Surrogate-model predictions

{"formula": "cubic diamond (C)", "case": "boron-vacancy complex", "xc": "ML-predicted HSE06 hybrid DFT", "remark": "shallow levels aren't counted", "(2−/−) CTL above the VBM [eV]": 3.28}
{"formula": "wurtzite BeO", "case": "Hfᵢ migration, +2 charge state", "xc": "ML-estimated r2SCAN meta-GGA", "migration barrier [eV]": 1.88}
{"formula": "cubic In₂O₃", "case": "complex of magnesium substituting for indium and tellurium substituting for oxygen", "xc": "surrogate HSE06 hybrid DFT", "remark": "shallow levels aren't counted", "(+/3+) CTL above the VBM [eV]": 1.33}
{"formula": "polar orthorhombic HfO₂", "sg": "Pca2₁", "case": "complex of silicon substituting for hafnium and tellurium substituting for oxygen", "xc": "ML-HSE06 hybrid DFT", "association energy for Si_Hf⁰ + Te_O²⁺ -> (Si_Hf–Te_O)²⁺ (isolated defects minus complex) [eV]": 2.35}